Calculated results with some random noise added

{"compound": "wurtzite AlN", "space_group": "P63mc", "system": "S on N's site next to Zr on Al's site", "method": "approximate hybrid DFT (HSE06)", "binding energy Eb (positive = bound) for (S_N–Zr_Al)[0] from S_N[+] + Zr_Al[-] [eV]": 1.42}
{"compound": "h-BN", "space_group": "P63/mmc", "system": "B on N's site next to B on N's site", "method": "approximate hybrid DFT (HSE06)", "binding energy Eb (positive = bound) for (B_N–B_N)[0] from B_N[0] + B_N[0] [eV]": 2.97}
{"compound": "rocksalt titanium(III) nitride", "system": "V_Ti-mediated Re_Ti diffusion", "method": "approximate DFT (r2SCAN)", "E_mig for 3D diffusion [eV]": 4.45}
{"compound": "hcp titanium", "system": "V_Ti-mediated Ge_Ti diffusion", "method": "approximate DFT (r2SCAN)", "migration barrier within the (0 0 1) plane [eV]": 0.84}
{"compound": "cubic scandium sesquioxide", "system": "substitutional F impurity at the O site (F_O)", "method": "approximate hybrid DFT (HSE06)", "(+/0) CTL above the VBM [eV]": 5.07}
{"compound": "baddeleyite (zirconium(IV) oxide)", "system": "H in an interstitial position adjacent to a substitutional F impurity at the O site (Hᵢ–F_O)", "method": "approximate hybrid DFT (HSE06)", "binding energy Eb (positive = bound) for neutral defects [eV]": 2.3}
{"compound": "rutile tin(IV) oxide", "system": "substitutional Zn impurity at the Sn site adjacent to a substitutional N impurity at the O site (Zn_Sn–N_O)", "method": "approximate hybrid DFT (HSE06)", "binding energy Eb (positive = bound) for (N_O–Zn_Sn)[2-] from N_O[0] + Zn_Sn[2-] [eV]": 0.38}
{"compound": "polar orthorhombic hafnium(IV) oxide", "space_group": "Pca2₁", "system": "substitutional Sc impurity at the Hf site adjacent to a substitutional Sc impurity at the Hf site (Sc_Hf–Sc_Hf)", "method": "approximate hybrid DFT (HSE06)", "remark": "the host may rearrange around Sc_Hf–Sc_Hf(+1)", "(+/0) CTL above the VBM [eV]": 0.51}
{"compound": "wurtzite GaN", "space_group": "P63mc", "system": "As on N's site next to Sn on Ga's site", "method": "approximate hybrid DFT (HSE06)", "binding energy Eb (positive = bound) for (As_N–Sn_Ga)[+] from As_N[0] + Sn_Ga[+] [eV]": -0.47}
{"compound": "A-lanthanum sesquioxide", "system": "substitutional Zr impurity at the La site adjacent to a substitutional F impurity at the O site (Zr_La–F_O)", "method": "approximate hybrid DFT (HSE06)", "binding energy Eb (positive = bound) for (F_O–Zr_La)[2+] from F_O[+] + Zr_La[+] [eV]": 0.23}
{"compound": "rhombohedral LaAlO3", "space_group": "R-3c", "system": "Hf on Al's site next to a vacancy of Al", "method": "approximate hybrid DFT (HSE06)", "remark": "the host may rearrange around Hf_Al–v_Al(+1)", "(+/2-) CTL above the VBM [eV]": 1.16}
{"compound": "alpha-aluminum(III) oxide", "system": "substitutional Y impurity at the Al site adjacent to a substitutional Mg impurity at the Al site (Y_Al–Mg_Al)", "method": "approximate hybrid DFT (HSE06)", "binding energy Eb (positive = bound) for (Mg_Al–Y_Al)[2+] from Mg_Al[+] + Y_Al[+] [eV]": 0.55}